According to ML-r²SCAN, AlGaSeO6 [P42nm] has a highest infrared-active longitudinal optical mode frequency of 841 cm^-1.
According to ML-r2SCAN and r2SCAN+rVV10, In2PtGeS5 [P32] has a highest infrared-active longitudinal optical mode frequency of 413 cm^-1.
At the ML-r²SCAN level, LiH5C3O4 [P21/c] shows a highest infrared-active longitudinal optical mode frequency of 3450 cm^-1.
At the ML-r²SCAN level, Ti2AgAs3Pb3O15 [C2/c] shows a highest infrared-active longitudinal optical mode frequency of 913 cm^-1.
According to ML-r2SCAN+rVV10 and r2SCAN, PtSeS [C2/m] has a highest infrared-active longitudinal optical mode frequency of 327 cm^-1.
At the ML-r2SCAN+rVV10 and r2SCAN level, Sr2B4Se7S [P-3] shows a highest infrared-active longitudinal optical mode frequency of 879 cm^-1.
At the ML-r2SCAN and HSE06 level, Cr2EuKO8 [C2/m] shows a highest infrared-active longitudinal optical mode frequency of 1078 cm^-1.
At the ML-r²SCAN level, BaH2SnSeS3 [P1] shows a highest infrared-active longitudinal optical mode frequency of 2195 cm^-1.
According to ML-r2SCAN+U and HSE06, Pb4Mn3O10 [P63/m] has a highest infrared-active longitudinal optical mode frequency of 716 cm^-1.
According to ML-r2SCAN+U and HSE06, defect antifluorite CoLi6O4 has a highest infrared-active longitudinal optical mode frequency of 756 cm^-1.
According to ML-r2SCAN+U and HSE06, MgCo3P4O14 [P21/c] has a highest infrared-active longitudinal optical mode frequency of 1252 cm^-1.
At the ML-r²SCAN level, BeCaO(PO4) [Pnma] shows a highest infrared-active longitudinal optical mode frequency of 1280 cm^-1.
At the ML-r2SCAN and r2SCAN+rVV10 level, Li4CdI6 [P4/mnc] shows a highest infrared-active longitudinal optical mode frequency of 295 cm^-1.
According to ML-r2SCAN+rVV10 and HSE06, VNb2Li6Cs3S12 [P1] has a highest infrared-active longitudinal optical mode frequency of 525 cm^-1.
At the ML-r²SCAN level, MoRa3O6 [R-3] shows a highest infrared-active longitudinal optical mode frequency of 684 cm^-1.
According to ML-r²SCAN, Pt2Y2O7 [Fd-3m] has a highest infrared-active longitudinal optical mode frequency of 678 cm^-1.
At the ML-r2SCAN+rVV10 and r2SCAN level, HgBaTe2 [Pnma] shows a highest infrared-active longitudinal optical mode frequency of 172 cm^-1.
According to ML-r2SCAN+rVV10 and r2SCAN, CsPrO2 [Pmmm] has a highest infrared-active longitudinal optical mode frequency of 506 cm^-1.
According to ML-r2SCAN+U and HSE06, MnCs2F4 [I4/mmm] has a highest infrared-active longitudinal optical mode frequency of 418 cm^-1.
According to ML-r2SCAN+rVV10 and r2SCAN, K2Si4O9 [P63/m] has a highest infrared-active longitudinal optical mode frequency of 1181 cm^-1.
At the ML-r²SCAN level, NpOCl2 [Immm] shows a highest infrared-active longitudinal optical mode frequency of 651 cm^-1.
At the ML-r2SCAN+rVV10 and r2SCAN level, BiSI [Pnma] shows a highest infrared-active longitudinal optical mode frequency of 297 cm^-1.
At the ML-r2SCAN+rVV10 and r2SCAN level, In2AgO3F [P21/m] shows a highest infrared-active longitudinal optical mode frequency of 678 cm^-1.
At the ML-r²SCAN level, PtMgBi2O6 [P21/c] shows a highest infrared-active longitudinal optical mode frequency of 644 cm^-1.
According to ML-PBEsol+U, TaCrSc2O6 [R3] has a highest infrared-active longitudinal optical mode frequency of 695 cm^-1.
According to ML-r²SCAN, BaSbAsO6 [C2/m] has a highest infrared-active longitudinal optical mode frequency of 729 cm^-1.
At the ML-r²SCAN level, ZrGeSiO6 [P312] shows a highest infrared-active longitudinal optical mode frequency of 858 cm^-1.
According to ML-r²SCAN, Cs3AsS3 [Cm] has a highest infrared-active longitudinal optical mode frequency of 368 cm^-1.
According to ML-r²SCAN, ZnSrF4 [P21/c] has a highest infrared-active longitudinal optical mode frequency of 515 cm^-1.
At the ML-r²SCAN level, NaCd2AlS4 [I-42m] shows a highest infrared-active longitudinal optical mode frequency of 465 cm^-1.
According to ML-r²SCAN, CdMg3Se4 [Pmn21] has a highest infrared-active longitudinal optical mode frequency of 326 cm^-1.
According to ML-r²SCAN, Ti2HfPb3O9 [Cm] has a highest infrared-active longitudinal optical mode frequency of 805 cm^-1.